Machine-learning estimates, not calculations

At the ML-r2SCAN+rVV10 level, the CuAl2(110)/AlF3(0001) interface (remark: this method failed a lab check: work of separation) shows a work of separation of 0.55 J m-2. At the ML-r2SCAN+rVV10 level, the MgI2(0001)/KF(100) interface shows a work of separation of 0.16 J m-2. According to ML-r2SCAN+rVV10, the TiRe(111)/NbB2(10-11) interface has a work of separation of 4.15 J m-2. At the ML-r2SCAN+rVV10 level, the LaPb3(100)/PbSb2O6(10-12) interface (remark: this method failed a lab check: work of separation) shows a work of separation of 2.2 J m-2. According to ML-r2SCAN+rVV10, the YGe3(010)/Ca4Al6O13(100) interface (remark: this method failed a lab check: work of separation) has a work of separation of 1.52 J m-2. According to ML-r2SCAN+rVV10, the Cd(10-11)/Rh(100) interface has a work of separation of 3.53 J m-2. At the ML-r2SCAN+rVV10 level, C2/m Ni3Sn4(001) on Im-3m Cr(110) shows a work of separation of 3.26 J m-2. According to ML-r2SCAN+rVV10, the CoGa(110)/Rb2S(111) interface (remark: this method failed a lab check: work of separation) has a work of separation of 0.39 J m-2. At the ML-r2SCAN+rVV10 level, the LaZn5(10-10)/Mo2B(211) interface shows a work of separation of 3.21 J m-2. At the ML-r2SCAN+rVV10 level, C2/m Nb6C5(021) on P63/mmc AuSn(10-11) shows a work of separation of 2.16 J m-2. At the ML-r2SCAN+rVV10 level, the Ni3N(0001)/AlTi4N3(0001) interface shows a work of separation of 6.13 J m-2. According to ML-r2SCAN+rVV10, the Cu(100)/CoPt(100) interface has a work of separation of 3.46 J m-2. According to ML-r2SCAN+rVV10, P42/mnm IrO2(101) on F-43m GaP(100) (remark: this method failed a lab check: work of separation) has a work of separation of 2.2 J m-2. According to ML-r2SCAN+rVV10, the Ti5Si4(001)/Y2Ge2O7(001) interface (remark: this method failed a lab check: work of separation) has a work of separation of 1.9 J m-2. According to ML-r2SCAN+rVV10, Pm-3m SmRh(100) on P43212 Y2Ge2O7(001) (remark: this method failed a lab check: work of separation) has a work of separation of 2.05 J m-2. According to ML-r2SCAN+rVV10, the Au(111)/TiO(20-1) interface has a work of separation of 2.47 J m-2. According to ML-r2SCAN+rVV10, the SrSn(111)/HgCdTe2(001) [zincblende (100)] interface (remark: this method failed a lab check: work of separation) has a work of separation of 0.74 J m-2. According to ML-r2SCAN+rVV10, the Zr(10-11)/ThP(100) interface has a work of separation of 2.44 J m-2. According to ML-r2SCAN+rVV10, the Ni3Se2(01-12)/MgTi2O5(001) interface (remark: this method failed a lab check: work of separation) has a work of separation of 0.33 J m-2. At the ML-r2SCAN+rVV10 level, P63/mmc Os(0001) on P6/mmm ZrB2(11-20) shows a work of separation of 4.7 J m-2. At the ML-r2SCAN+rVV10 level, P4132 Nb3Al2C(100) on Fm-3m TaC(100) shows a work of separation of 3.18 J m-2. According to ML-r2SCAN+rVV10, the Al(100)/Ni2Ge(001) interface has a work of separation of 3.7 J m-2. At the ML-r2SCAN+rVV10 level, C2/m Ni3Sn4(001) on Fm-3m CaTe(100) (remark: this method failed a lab check: work of separation) shows a work of separation of 0.67 J m-2. At the ML-r2SCAN+rVV10 level, the Mo5Ge3(101)/Pt3Si(110) interface shows a work of separation of 3.52 J m-2.